# Machine-learning estimates (not first-principles results)

CuSi₂P₃ (space group Imm2) / ML-hybrid DFT (HSE06) / estimated band gap 0.14 eV
lithium gallium sulfide LiGaS₂ (space group P6₃/mmc) / ML-DD-RSH-CAM with spin-orbit coupling / estimated band gap 2.55 eV
Ac₂Sm₂CdHgPdPtO₁₂ (space group P-1) / ML-HSEsol (remark: 4f levels left out) / estimated band gap 2.66 eV
calcium zinc indium antimonide Ca₆Zn₆InSb₉ (space group C2/c) / ML-GW (G₀W₀@HSE06) / estimated band gap 0.68 eV
intermetallic SrPtCo (space group P2₁3) / ML-hybrid DFT (HSE06) / estimated band gap 0.00 eV
EuSr(OH)4·H2O (space group P-1) / ML-hybrid DFT (HSE06) / estimated band gap 1.73 eV
intermetallic Cs₃InBi₂ (space group Ibam) / ML-DD-RSH-CAM with spin-orbit coupling / estimated band gap 0.74 eV
K₂InCl₅·H₂O (space group Pnma) / ML-hybrid DFT (HSE06) / estimated band gap 5.14 eV
Li₂Sc₂W₃TeO₁₆ (space group Cmm2) / ML-DD-r2SCANH with spin-orbit coupling / estimated band gap 4.59 eV
Bi₁₀SiF₆ (space group P-1) / ML-hybrid DFT (HSE06) / estimated band gap 0.58 eV
strontium indium iridium oxide SrIn₂Ir₂O₇ (space group P6₃/m) / ML-hybrid DFT (HSE06) / estimated band gap 1.84 eV
Y₆Bi₂SbSe₃ (space group C2/m) / ML-hybrid DFT (HSE06) / estimated band gap 0.00 eV
Na6AlAs3 (space group Fmmm) / ML-HSEsol / estimated band gap 1.14 eV
C6H5ON2Cl (space group Pbca) / ML-hybrid DFT (HSE06) / estimated band gap 3.78 eV
Ba₆CdGaCuS₁₂ (space group P1) / ML-hybrid DFT (HSE06) / estimated band gap 1.52 eV
cadmium niobium oxide Cd₂Nb₂O₇ (space group Fd-3m) / ML-GW (G₀W₀@r2SCAN) / estimated band gap 3.48 eV